All values below are estimates from a machine-learned model of what the named method would give, not calculations or measurements. Some random noise has been added.

Using surrogate HSE06, we find that the neutral-interstitial binding energy for Zn at an interstitial site attached to a single Se3V defect in germanium is 2.91 eV.
The surrogate HSE06 result for the binding energy of the added interstitial of the complex formed when an interstitial Zn atom joins the vacancy-dopant cluster SV in germanium (remark: all defects neutral) is about 3.9 eV.
What does surrogate HSE06 give for the total association energy (energy released when the vacancy and all dopants come together, all species neutral) of a vacancy decorated with two C and two Sn on adjacent substitutional sites in silicon? 2.99 eV.
Property: segregation energy (negative when the best interface site is more stable than a site inside the semiconductor); system: a single Ga atom replacing Si at the interface of Y on Si(110) (remark: an idealized interface); surrogate r2SCAN value: about -0.71 eV.
Our surrogate r2SCAN+rVV10 estimate of the work of separation for Ni(111) in contact with Ta-ended ε-TaN-type TaN(0001) across an interface containing 2.9 atoms/nm² of C (remark: this method has passed no lab check, and failed one on pairs that react) is 5.4 J/m2.
